Source of all values: a machine-learned model estimating the named method's output, not calculations or measurements. Some random noise has been added.

According to ML-predicted HSE06, the stepwise interstitial binding energy for a single Cu interstitial added to the S2V cluster in Si (remark: all defects neutral) equals 2.77 eV.
For the interstitial trapping energy (energy before capture minus energy after, neutral charge states throughout) for the defect in germanium made by adding Pt at an interstitial site to a single Mg4V defect, the ML-predicted HSE06 value is 2.9 eV.
For a layer of Ru(0001) on a substrate of tugarinovite-type MoO2(010) with Cl at 2/3 monolayer coverage sandwiched between them (remark: not checked against measurements), we find the ML-predicted r2SCAN relaxed separation work to be 0.45 J/m2.
Checked the ML-predicted HSE06 defect binding energy (pair and separate parts all uncharged, positive means bound) for interstitial Cr directly beside substitutional Bi on the Zn site in wurtzite ZnO and got 0.75 eV.
In the ML-predicted HSE06 description of a pair of adjacent defects in Si comprising substitutional Ca and vanadium at a site normally held by Si, the pair binding energy (neutral charge states, negative if unbound) is 3.3 eV.
At the ML-predicted r2SCAN level, the relaxed separation work for Ir(111) on CaSnO3(001) (orthorhombic perovskite structure) with 9.0 B atoms per square nanometre between them (remark: not checked against measurements) is about 3.0 J/m2.
Based on ML-predicted r2SCAN+rVV10, the relaxed work of separation for an interface holding B at an areal density of 3.4 nm^-2 between Ir(111) and CeO2(111) (fluorite structure) (remark: this method failed a lab check: a work of adhesion's change between two substrates) is estimated at 2.20 J/m2.
The ML-predicted HSE06 value of the binding energy (neutral pair relative to its separate neutral parts, positive if bound) for a defect pair in zinc-blende BAs with Au on the B sublattice next to one N atom in an interstitial position is about 0.8 eV.
ML-predicted HSE06 predicts the trapping energy (energy released when the neutral cluster binds one more neutral interstitial) for the dopant-decorated vacancy Sb4V in Si with the Ni interstitial attached to be 1.8 eV.
Here the total association energy (energy released when the vacancy and all dopants come together, all species neutral) for the Bi4V cluster in germanium is given by ML-predicted HSE06 as 6.39 eV.
Note that the ML-predicted r2SCAN+rVV10 relaxed film-substrate work of separation for a film of Mg(0001) on W-ended WC(0001) (tungsten carbide structure) with S at a coverage of 0.86 ML at the interface (remark: this method has passed no lab check, and failed one on pairs that react) is about 0.9 J/m2.
When a single Bi atom replacing Ge and the B_i defect in adjacent positions in the SiGe, ordered as zinc blende (the real alloy is random) lattice (remark: all defects neutral) is treated with ML-predicted HSE06, the pair binding energy is 0.55 eV.
Method: ML-predicted r2SCAN+rVV10; property: relaxed work of adhesion; structure: an interface holding B at 0.56 monolayer coverage between CuZn(110) and CuAl2-type Ni2B(101) (remark: this method has passed no lab check, and failed one on pairs that react); value: 3.09 J/m².
ML-predicted HSE06 puts the complex binding energy (sum of the two neutral formation energies minus that of the neutral pair) for a single Li interstitial and Fe occupying one Ge site on neighbouring sites in SiGe at 1.55 eV.
Property: binding energy (separated minus paired, all defects neutral); system: a defect pair in LaAlO3 with the Cl_i defect next to Zn on the Al sublattice; ML-predicted HSE06 value: 1.19 eV.
For substitutional As at the SiGe(110) face beneath a layer of Tl (remark: an idealized interface), the ML-predicted r2SCAN segregation energy is about -1.5 eV.
